## Y₉Al₁₅PdPt₂ in Pmn2₁, #31
ML-r2SCAN meta-GGA results
unscreened plasma frequency: 2.29 eV

## amorphous La68Hf17Mg15 oxide
ML-r²SCAN with HSE06's shift results
remark: a learned potential made the glass; this method failed a lab check
estimated Tauc optical gap: 5.12 eV

## La2PrIr3Ge4 in P-4m2
ML-r2SCAN meta-GGA results
unscreened plasma frequency: 3.63 eV

## SrZrGeO₅ in P-1, #2, neutral vacant oxygen site (Va_O), in the oxygen-rich limit
ML-r2SCAN meta-GGA results
formation energy E_f: 3.82 eV

## stack of two Sr₂CdO₂I₂ monolayers
ML-r²SCAN+rVV10 results
remark: this method failed a lab check
reversible work of separation per unit interface area: 0.272 J m⁻²

## amorphous Nb₂O₅-doped Y₂O₃ (7 mol% Nb₂O₅)
ML-r²SCAN+rVV10 results
remark: a learned potential made the glass
mass density (ρ): 5.13 g/cm^3

## Y16MnW7O48 in P-31m, (2-1-11) surface
ML-r2SCAN meta-GGA results
valence band maximum below the vacuum level: 6.12 eV

## amorphous Te₆₁Ga₁₇Se₁₂Sb₁₀
ML-r²SCAN+rVV10 results
remark: a learned potential made the glass
elastic modulus (E): 22.2 GPa